HfTaCN [R-3m]; ML-DFT (r2SCAN); plasma frequency 6.57 eV
hafnium scandium gold carbide Hf3Sc3Au2C2 [Pmmm, No. 47]; ML-DFT (r2SCAN); plasma frequency 2.60 eV
molybdenum gallium telluride Mo4Ga20Te [I4/m, No. 87]; ML-DFT (r2SCAN); plasma frequency 2.63 eV
cerium neodymium chromium arsenide Ce2Nd4Cr3As9 [Immm, No. 71]; ML-DFT (r2SCAN); plasma frequency 1.83 eV
Sc3Hf2Zn3 intermetallic [Immm, No. 71]; ML-DFT (r2SCAN); plasma frequency 3.06 eV
In8Ga5Pd10 intermetallic [C2/m, No. 12]; ML-DFT (r2SCAN); plasma frequency 4.66 eV
Au7CdAl2 intermetallic [I4/mmm, No. 139]; ML-DFT (r2SCAN); plasma frequency 7.11 eV
TaMoPdAl intermetallic [P-3m1, No. 164]; ML-DFT (r2SCAN); plasma frequency 3.86 eV
Ti4Re3Al intermetallic [P-6m2, No. 187]; ML-DFT (r2SCAN); plasma frequency 3.37 eV
Ca2Zn2Co2Ge3Ir4 [Cmcm]; ML-DFT (r2SCAN); plasma frequency 2.62 eV
TiSbF2 [R-3m, No. 166]; ML-r2SCAN+U+rVV10; plasma frequency 5.98 eV
Nd2Ni2Ga intermetallic [Immm, No. 71]; ML-DFT (r2SCAN); plasma frequency 3.63 eV
Cu2MgB2 [C2/m]; ML-DFT (r2SCAN); plasma frequency 5.31 eV
Ti9Nb2Pt2AuC6 [P-3m1, No. 164]; ML-DFT (r2SCAN); plasma frequency 2.82 eV
LaAgSn3 [P21/m]; ML-DFT (r2SCAN); plasma frequency 3.18 eV
BaZn6In3CuAu7 [P4/mmm]; ML-DFT (r2SCAN); plasma frequency 5.76 eV
Hf3Fe7Ni4P16W2 [R-3m]; ML-DFT (r2SCAN); plasma frequency 2.16 eV
Sc4CuK5 [P4/mmm]; ML-DFT (r2SCAN); plasma frequency 2.26 eV
LaB2C [P42/mbc]; ML-DFT (r2SCAN); plasma frequency 3.28 eV
Sc2Mg3Au2 intermetallic [C2/m, No. 12]; ML-DFT (r2SCAN); plasma frequency 3.77 eV
Ti5CuSn3 intermetallic [P63/mcm, No. 193]; ML-DFT (r2SCAN); plasma frequency 2.34 eV
Ir2SiC [P21212, No. 18]; ML-DFT (r2SCAN); plasma frequency 2.92 eV
palladium germanide Pd2Ge [Pm, No. 6]; ML-DFT (r2SCAN); plasma frequency 4.20 eV
Ta15Co6Ru12Rh2Au [Immm]; ML-DFT (r2SCAN); plasma frequency 2.45 eV